AlSb/CdSe, (001) orientation, at the in-plane lattice constant of GaSb was studied in ML-HSE06 + spin-orbit coupling (remark: this method failed a lab check), where its E_v(AlSb) - E_v(CdSe) equals 1.2 eV.

Within ML-HSE06 + spin-orbit coupling, AlxGa1−xAs (x = 0.375)/AlP, (001) orientation, at the in-plane lattice constant of GaAs (remark: this method failed a lab check) is found to have an E_v(Al0.375Ga0.625As) - E_v(AlP) of 0.7 eV.

Within ML-HSE06, Bi4MgP8O28 [P1] is found to have a clamped-ion dielectric permittivity ε(∞) of 3.5.

Au3Zn on a c-BN (110) substrate was studied in ML-r²SCAN, where its interface energy equals 3.6 J m⁻².

CuGd4GeCO11 [P-1] (T = 300 K) was studied in ML-r2SCAN+U, where its κ_lat without phonon-isotope scattering equals 2.7 W m-1 K-1.

Within ML-r²SCAN, the (30-31) Sn3Ni2Gd surface [P6/mmm] is found to have a surface formation energy of 0.9 J m⁻².

Te-doped Al at 900 K was studied in ML-r²SCAN, where its grain-boundary segregation free energy ΔG_seg equals -1.1 eV.

WSSe monolayer (Se side down) supported on Cu (110) was studied in ML-r2SCAN+rVV10, where its work per unit area to rigidly separate the interface equals 0.9 J m⁻².